Estimated by a model fitted to DFT

ML-estimated HSE06 run on monoclinic HfO2, F_i interstitial beside a Be atom occupying a Hf site finished: binding energy (positive if they attract) (Be_Hf(-2) + F_i(-1) → Be_Hf–F_i(-3)) = 0.06 eV
estimated HSE06 run on wurtzite GaN, Li_i-N_i pair finished: reaction energy gain for Li_i(+1) + N_i(0) → Li_i–N_i(+1) = 0.52 eV
ML-estimated HSE06 run on wurtzite AlN, N on the Al site beside Hf at an Al site finished: binding energy when E_F lies at the conduction band's bottom = 2.4 eV
estimated HSE06 run on InGaZnO4 (space group P2/m), B_In-Ga_i pair, an ordered alloy finished: defect-pair binding energy for B_In(0) + Ga_i(+1) → B_In–Ga_i(+1) = 2.55 eV
ML-HSE06 run on monoclinic ZrO2, nearest-neighbor pair of a Sr_Zr substitution and Sn substituting for Zr finished: complex binding energy, Sn_Zr(+1) + Sr_Zr(0) → Sn_Zr–Sr_Zr(+1) = 0.6 eV
ML-estimated HSE06 run on 4H-SiC, substitutional fluorine on the carbon sublattice paired with a Li_i interstitial finished: charge-neutral pair binding energy = 2.32 eV
estimated HSE06 run on beta-Si3N4, Be_Si-Ti_Si complex finished: complex binding energy, Be_Si(-1) + Ti_Si(0) → Be_Si–Ti_Si(-1) = 0.19 eV
surrogate HSE06 run on zinc-blende GaAs, O on As's site next to P on As's site finished: complex binding energy with E_F at the conduction band's bottom = 0.26 eV